Properties predicted by machine learning for materials that may not exist:

triclinic Ba3Ca2O15Pb2Sn3 in #1 / ML-r²SCAN (remark: without LO-TO splitting) / top zone-centre optical mode 694 cm⁻¹
Hf2ThPoN4 in Iba2 / ML-r²SCAN (remark: without LO-TO splitting) / top zone-centre optical mode 736 cm⁻¹
monoclinic Ba2O18Ta4Ti3 in #14 / ML-r²SCAN (remark: without LO-TO splitting) / top zone-centre optical mode 926 cm⁻¹
CaBeCdO4 in Pm / ML-r2SCAN+U (remark: without LO-TO splitting) / top zone-centre optical mode 1023 cm⁻¹